Surrogate-model predictions

ML-predicted r²SCAN+rVV10 run on hexagonal Mo₂GaC (0001) covered by rock-salt HoS (100) finished: work of separation = 2.49 J/m²
ML-predicted r²SCAN+rVV10 run on Fm-3m Rb2Se(110) on P-4m2 InGaP2(112) [zincblende (110)] finished: work of separation = 0.72 J/m²
ML-predicted r²SCAN+rVV10 run on Fm-3m Ir(111) on Pm-3m ScRh3(110) finished: work of separation = 4.39 J/m²
ML-predicted r²SCAN+rVV10 run on hexagonal Mg (101̄1) covered by hexagonal Be (101̄0) finished: work of separation = 2.07 J/m²
ML-predicted r²SCAN+rVV10 run on Heusler Co₂MnSn (100) covered by hexagonal TiB₂ (101̄2) finished: work of separation = 5 J/m²
ML-predicted r²SCAN+rVV10 run on hexagonal Pd₂Si (101̄0) covered by cubic LiZn (100) finished: work of separation = 2.61 J/m²
ML-predicted r²SCAN+rVV10 run on trigonal HfTe₂ (0001) covered by hexagonal Pd₂Si (101̄0) finished: work of separation = 0.91 J/m²
ML-predicted r²SCAN+rVV10 run on TiN (001) coating on Li₂CO₃ (001) (remark: this method failed a lab check: a work of adhesion's change between two substrates) finished: work of separation = 0.54 J/m²